Estimated by a model fitted to DFT

At the estimated HSE06 hybrid DFT level, the (V_{Al} + Ca_{Al}) complex in theta-Al2O3 shows a binding energy (positive if they attract) (Fermi level at mid-gap) of -0.94 eV.
According to ML-predicted HSE06 hybrid DFT, Nb on Si's site next to interstitial C in 3C-SiC (F-43m) has a binding energy (positive if they attract) (Fermi level at the valence band's top) of -0.4 eV.
At the estimated r2SCAN meta-GGA level, C_{i} diffusion in GaAs (F-43m) (zinc-blende, 2- charge state) shows a migration barrier of 1.02 eV.
According to estimated HSE06 hybrid DFT, Mg on Sc's site next to S on O's site in cubic Sc2O3 (Ia-3) (remark: shallow levels aren't counted) has a transition level above valence band (+3/+1) of 1.78 eV.